# Output of a DFT surrogate for real and hypothetical materials (not simulated directly)

ML-HSE06 + spin-orbit coupling run on AlAs1−xPx (x = 0.4375)/GaAs1−xPx (x = 0.125) interface (substrate: GaAs(001)) (remark: this method failed a lab check) finished: ΔE_c (GaAs0.875P0.125 relative to AlAs0.5625P0.4375) = 0.18 eV
ML-HSE06 + spin-orbit coupling run on Si1−xGex (x = 0.84375)/Si interface (substrate: Si0.875Ge0.125(001)) (remark: this method failed a lab check) finished: ΔE_c (Si relative to Si0.15625Ge0.84375) = -0.40 eV
ML-HSE06 + spin-orbit coupling run on AlAs1−xPx (x = 0.75)/Zn0.5Mg0.5S0.875Te0.125 interface (substrate: GaAs(001)) (remark: this method failed a lab check) finished: ΔE_c (Zn0.5Mg0.5S0.875Te0.125 relative to AlAs0.25P0.75) = 0.41 eV
ML-HSE06 + spin-orbit coupling run on InxAl1−xN (x = 0.1875)/AlxGa1−xN (x = 0.8125) interface (substrate: GaN(0001)) (remark: this method failed a lab check) finished: ΔE_c (Al0.8125Ga0.1875N relative to In0.1875Al0.8125N) = 0.73 eV
ML-HSE06 + spin-orbit coupling run on CdS1−xTex (x = 0.75)/Hg0.3125Cd0.6875S0.5Te0.5 interface (substrate: CdS0.3125Te0.6875(001)) (remark: this method failed a lab check) finished: ΔE_c (Hg0.3125Cd0.6875S0.5Te0.5 relative to CdS0.25Te0.75) = -0.45 eV
ML-HSE06 + spin-orbit coupling run on AlP/InxGa1−xP (x = 0.8125) interface (substrate: InP(001)) (remark: this method failed a lab check) finished: ΔE_c (In0.8125Ga0.1875P relative to AlP) = 0.07 eV
ML-HSE06 + spin-orbit coupling run on In0.6875Al0.1875Ga0.125As/In0.875Ga0.125As0.9375P0.0625 interface (substrate: InP(001)) (remark: this method failed a lab check) finished: ΔE_c (In0.875Ga0.125As0.9375P0.0625 relative to In0.6875Al0.1875Ga0.125As) = -0.24 eV
ML-HSE06 + spin-orbit coupling run on GaAs1−xSbx (x = 0.5)/MgS0.4375Se0.1875Te0.375 interface (substrate: Ge(110)) (remark: this method failed a lab check) finished: ΔE_c (MgS0.4375Se0.1875Te0.375 relative to GaAs0.5Sb0.5) = 0.19 eV
ML-HSE06 + spin-orbit coupling run on Ge1−xSnx (x = 0.09375)/Al0.6875Ga0.3125As0.5625P0.4375 interface (substrate: In0.25Ga0.75As(001)) (remark: this method failed a lab check) finished: ΔE_c (Al0.6875Ga0.3125As0.5625P0.4375 relative to Ge0.90625Sn0.09375) = 0.16 eV
ML-HSE06 + spin-orbit coupling run on InxAl1−xN (x = 0.25)/In0.3125Al0.4375Ga0.25N interface (substrate: GaN(0001)) (remark: this method failed a lab check) finished: ΔE_c (In0.3125Al0.4375Ga0.25N relative to In0.25Al0.75N) = -0.48 eV
ML-HSE06 + spin-orbit coupling run on In0.75Ga0.25As0.8125P0.1875/In0.3125Al0.625Ga0.0625As0.375Sb0.625 interface (substrate: InAs(001)) (remark: this method failed a lab check) finished: ΔE_c (In0.3125Al0.625Ga0.0625As0.375Sb0.625 relative to In0.75Ga0.25As0.8125P0.1875) = 1.03 eV
ML-HSE06 + spin-orbit coupling run on GaP/GaAs interface (substrate: AlP0.75Sb0.25(001)) (remark: this method failed a lab check) finished: ΔE_c (GaAs relative to GaP) = 0.00 eV